# Neural-network predictions for known or invented materials

| crystal | method | remark | predicted electronic gap not counting tail states [eV] |
|---|---|---|---|
| amorphous Si10As57Te33 | ML-HSE06 | a learned potential made the glass | 1.52 |